Surrogate-model predictions for real and hypothetical materials (not simulated directly):

Within ML-evGW0, Te₄O₉ (space group R3̄, No. 148) is found to have an estimated bandgap energy of 4.45 eV.